Surrogate-model predictions

| Formula | Space group | Case | Method | Result |
|---|---|---|---|---|
| MgO | Fm-3m | migration of interstitial Ag, rock-salt, charge +2 | ML-predicted r2SCAN | activation energy for migration 1.02 eV |
| SiC | P63mc | diffusing Cu interstitials in the 0 charge state, 4H | estimated HSE06 | kinetic barrier to long-range diffusion 0.99 eV |
| zinc-blende ZnTe | - | diffusing Zr interstitials [+1] | estimated r2SCAN | migration energy 1.59 eV |
| Si | Fd-3m | Zr_int with charge +4, diamond-cubic | ML-predicted r2SCAN | migration barrier 1.78 eV |
| GaSb | F-43m | diffusing Cu interstitials in charge state 0, zinc-blende | ML-r2SCAN | long-range migration barrier 0.25 eV |
| zinc-blende GaP | - | 0 state of interstitial Zr atoms | ML-HSE06 | hopping barrier for long-range diffusion 1.76 eV |
| YF3 | Pnma | N migration by the interstitial mechanism, orthorhombic, charge -1 | ML-predicted HSE06 | long-range migration barrier 0.94 eV |
| Y3Al5O12 | Ia-3d | interstitial Br diffusion, garnet, charge +1 | ML-HSE06 | long-range migration barrier 1.1 eV |
| Cu2O | Pn-3m | Sb_int [+1], cuprite | surrogate r2SCAN | diffusion barrier 0.49 eV |
| orthorhombic disilicon dinitride oxide | - | migration of the vanadium interstitial, net charge 0 | ML-r2SCAN meta-GGA | migration barrier 0.65 eV |
| HfO2 | - | Fe(i) in the 0 charge state, polar orthorhombic | ML-predicted r2SCAN | migration barrier 1.55 eV |
| BN | P63/mmc | Ru on interstitial sites, q = +2, hexagonal | ML-HSE06 | migration barrier 0.77 eV |
| BeO | - | Sb substituting Be and migrating via a Be vacancy carrying total charge +1, wurtzite | surrogate r2SCAN | migration barrier 2.79 eV |
| TiSi2 | Fddd | Be hopping via vacancies, C54, on Si's site, paired with a vacancy of Si | estimated r2SCAN | migration barrier 0.87 eV |
| wurtzite GaN | - | Ti on interstitial sites with charge +4 | estimated r2SCAN | migration enthalpy 1.68 eV |
| Co | P63/mmc | O hopping via vacancies, hcp, on Co's site, paired with a vacancy of Co | estimated r2SCAN | activation energy for migration 0.87 eV |
| Al2O3 | C2/m | Mn migration by the interstitial mechanism, θ-phase, charge +1 | ML-r2SCAN | migration barrier 0.36 eV |
| bulk 2H-WS2 | - | La(i) carrying total charge +3 | ML-estimated HSE06 | long-range migration barrier 1.58 eV |
| TiO2 | I41/amd | vacancy-mediated F_O (V_O partner), q = +1, anatase | surrogate r2SCAN | diffusion barrier 2.22 eV |
| Mo | Im-3m | Sc_Mo–V_Mo complex, bcc | surrogate r2SCAN | kinetic barrier to long-range diffusion 1.53 eV |
| LaAlO3 | R-3c | migration of interstitial Zr, rhombohedral, charge +2 | ML-estimated r2SCAN | diffusion barrier 1.85 eV |
| orthorhombic NiSi | - | Pt_Si–V_Si pair | estimated r2SCAN | hopping barrier for long-range diffusion 1.84 eV |
| Si3N4 | P63/m | Zn migration by the interstitial mechanism, β-phase, charge 0 | ML-predicted HSE06 | rate-limiting migration barrier 0.13 eV |
| zinc-blende BAs | - | +1 state of Ni(i) | estimated r2SCAN | migration enthalpy 1.16 eV |